These calculated values have been blurred a little, so none is exact.

According to approximate HSE06, the segregation energy (from the interior of GaN) for the O-on-N substitutional defect at the interface of In0.25Ga0.75N on (0001)-oriented GaN (2.85×10¹⁴ cm⁻²) equals about -0.45 eV.
The segregation energy (from the interior of GaN) for O in place of N at the interface of In0.25Ga0.75N on GaN(0001) (0.95×10¹⁴ per cm²), according to approximate r2SCAN, is about -0.5 eV.
The short answer is that the approximate r2SCAN segregation energy (from the interior of In0.5Al0.5P) for the N-on-P substitutional defect at the interface of In0.5Al0.5P on (001)-oriented In0.5Ga0.5P (1.55×10¹⁴ cm⁻²) is -0.02 eV.
If approximate r2SCAN is used for Zn replacing Ge or Si at the interface between Si0.5Ge0.5 and the Si(110) substrate (1.19×10¹⁴ cm⁻²) (remark: the alloy is an ordered stand-in), the resulting segregation energy (from the interior of Si0.5Ge0.5) is -0.01 eV.
In the case of interstitial copper at the interface of silicon grown on (001)-oriented Si0.75Ge0.25 (1.66×10¹⁴ cm⁻²) (remark: the alloy is an ordered stand-in), the segregation energy (from the interior of Si0.75Ge0.25) from approximate r2SCAN is -0.10 eV.
